ML-r2SCAN with HSE06 band edges gives a $\mathrm{V_{Sr}}$ center in monoclinic Sr$_{3}$Sn$_{2}$P$_{4}$ (space group #14) (defect formation energy minimized over growth conditions) (remark: further charges may be stable) a formation energy with the Fermi level at midgap of 2.37 eV.
ML-HSE06 + SOC predicts that the In$_{0.5}$Al$_{0.5}$As$_{0.6875}$Sb$_{0.3125}$/In$_{0.125}$Al$_{0.3125}$Ga$_{0.5625}$Sb heterojunction, pseudomorphic on AlSb(001) (remark: this method failed a lab check) has a valence band lineup (first layer measured from the second layer) of -0.36 eV.